* CuBS2 (Pna21): ML-r2SCAN+rVV10 (remark: without LO-TO splitting) highest zone-center phonon frequency 697 cm⁻¹
* RbNbO3 (Cmcm): ML-DFT (r2SCAN) (remark: without LO-TO splitting) highest zone-center phonon frequency 922 cm⁻¹
* FeI3 (P21/c): ML-r2SCAN+rVV10 (remark: without LO-TO splitting) highest zone-center phonon frequency 234 cm⁻¹
* (NaO)2F4·3H2O (C2/c): ML-r2SCAN+U+rVV10 (remark: without LO-TO splitting) highest zone-center phonon frequency 3650 cm⁻¹
* BVO4·2H2O (P2_1/c, No. 14): ML-DFT (r2SCAN) (remark: without LO-TO splitting) highest zone-center phonon frequency 3775 cm⁻¹
* SnLaSrSbO7 (Imma, No. 74): ML-DFT (r2SCAN) (remark: without LO-TO splitting) highest zone-center phonon frequency 780 cm⁻¹
* Sn3MgCa2Te6 (C2/m, No. 12): ML-r2SCAN+rVV10 (remark: without LO-TO splitting) highest zone-center phonon frequency 205 cm⁻¹
* nickel diphosphate (P-31m, No. 162): ML-r2SCAN+U (remark: without LO-TO splitting) highest zone-center phonon frequency 1177 cm⁻¹
* Rb5SrAl2P4O9 (P-1): ML-DFT (r2SCAN) (remark: without LO-TO splitting) highest zone-center phonon frequency 1054 cm⁻¹
* CsAs3O8 (C2/c, No. 15): ML-DFT (r2SCAN) (remark: without LO-TO splitting) highest zone-center phonon frequency 938 cm⁻¹
* Ti2In3GaO10 (P2_1, No. 4): ML-r2SCAN+U (remark: without LO-TO splitting) highest zone-center phonon frequency 788 cm⁻¹
* WNdBaNaO6 (F-43m, No. 216): ML-DFT (r2SCAN) (remark: without LO-TO splitting) highest zone-center phonon frequency 865 cm⁻¹